We used a machine-learned model to estimate what the named method would give for every value below; these are not calculations or measurements. Some random noise has been added.

The relaxed adhesion energy (work per area to split the interface, minimized over which surface keeps the impurity) obtained with estimated r2SCAN+rVV10 for a layer of Rh(111) on a substrate of CoSi(001) (FeSi structure) with 0.87 ML of O sandwiched between them (remark: this method has passed no lab check, and failed one on pairs that react) is about 1.5 J/m2.
Note that the estimated r2SCAN+rVV10 relaxed work of separation for the Ag(001)/SnO2(101) (rutile structure) boundary decorated with 3.7 Cl atoms per square nanometre (remark: this method failed a lab check: a work of adhesion's change between two substrates) is about 0.9 J/m2.
Here the relaxed interfacial work of separation for a layer of Pb(001) on a substrate of TaSi2(11-21) (C40 structure) with Cl at 1.50 monolayer coverage sandwiched between them (remark: not checked against measurements) is given by estimated r2SCAN as about 0.6 J/m².
Result for the TiN(001)/fluorite-type ThO2(110) interface after the addition of B at a coverage of 0.19 ML (remark: this method failed a lab check: a work of adhesion's change between two substrates), estimated r2SCAN+rVV10 level, work of separation after relaxation: 1.2 J/m².
As for B substituting for Si at the interface that Si(111) forms with Ir (remark: an idealized interface), the dopant segregation energy with estimated r2SCAN comes out at -0.5 eV.
The estimated r2SCAN result for the segregation energy (final minus initial energy as the dopant leaves the semiconductor interior for the best interface site) of interstitial Nb sitting between the Ru film and the Ge(110) surface (remark: an idealized interface) is -3.19 eV.
Density functional theory with estimated r2SCAN+rVV10 puts the work of separation after relaxation for a layer of Cr(110) on a substrate of anti-CdI2-type Ta2C(01-12) with Ti impurities at 4.4e14 cm⁻² sandwiched between them (remark: this method has passed no lab check, and failed one on pairs that react) at 3.86 J/m².
Estimated HSE06 stepwise interstitial binding energy for the Cu_i defect attached to a cluster of one In substituted next to a vacancy in silicon (remark: all defects neutral): 2.6 eV.
Estimated r2SCAN+rVV10 relaxed interfacial work of separation for Ni(001) deposited over 1.2e15 P atoms per square centimetre on Ta-ended TaN(0001) (ε-TaN structure) (remark: this method has passed no lab check, and failed one on pairs that react): 3.6 J/m2.
The estimated HSE06 data give the incremental interstitial binding energy for silicon containing an interstitial N atom attached to the vacancy-dopant cluster GeV (remark: all defects neutral) as 4.3 eV.
In estimated HSE06, the association energy (energy released on pairing, with all species neutral) associated with a single Ge atom replacing W immediately neighbouring a vacant S site in monolayer WS2 is 1.5 eV.
The estimated HSE06 data give the incremental interstitial binding energy for the complex formed when Cu at an interstitial site joins a cluster of three Bi substituted next to a vacancy in Ge (remark: all defects neutral) as about 1.8 eV.
The estimated r2SCAN prediction for the relaxed interfacial work of separation of the Cd(0001)-on-B-ended CuAl2-type Ta2B(001) interface carrying a sheet density of 5.0e14 O atoms per cm² (remark: not checked against measurements) is about 0.6 J/m2.
Based on estimated r2SCAN, the segregation energy per dopant atom for Cl at an interstitial site at the Si(111) face beneath a layer of ZrPt3 (remark: an idealized interface) is estimated at -2.7 eV.
According to estimated HSE06, the sequential binding energy (energy with which the preformed neutral cluster holds one further neutral interstitial) for silicon containing an extra Co atom between lattice sites attached to a vacancy whose nearest neighbours include three P equals about 3.77 eV.
